Estimated by a model fitted to DFT

Calculations on the Pm-3n Nb3Te(111)/Fm-3m cadmium fluoride (111) interface with estimated r2SCAN+rVV10 (remark: this method failed a lab check: work of separation) yield an ideal work of separation of 1.7 J/m².
With estimated r2SCAN+rVV10, we obtain for the F-43m LiAlSi(100)/R-3m KYS2(10-14) interface an ideal work of separation of 1.2 J/m².